Os(0001) in contact with Sr-terminated SrHfO$_{3}$(101) (orthorhombic perovskite structure); ML-r2SCAN+rVV10 (remark: this method failed a lab check); work of separation: 0.96 J/m²